According to ML-r2SCAN meta-GGA, a CrB/β-Ga₂O₃(100) Schottky contact has a γ_int of 2.36 J m-2.

At the ML-r2SCAN meta-GGA level, a MoN/4H-SiC(0001) Schottky contact shows a γ_int of -2.74 J m-2.

According to ML-r2SCAN meta-GGA, a RhSi/6H-SiC(0001̄) Schottky contact has a γ_int of 1.75 J m-2.

At the ML-r2SCAN meta-GGA level, a FePt/F-terminated diamond(100) Schottky contact shows a γ_int of -1.89 J m-2.

At the ML-r2SCAN meta-GGA level, a MgLa/diamond(100) Schottky contact shows a γ_int of 2.75 J m-2.

According to ML-r2SCAN meta-GGA, ZrC on Cd2SeTe(001) has a γ_int of 0.26 J m-2.

According to ML-r2SCAN meta-GGA, a ScPt/GaSb(100) Schottky contact has a γ_int of 0.48 J m-2.

According to ML-r2SCAN meta-GGA, a VPt₃/CdTe(001) Schottky contact has a γ_int of 0.86 J m-2.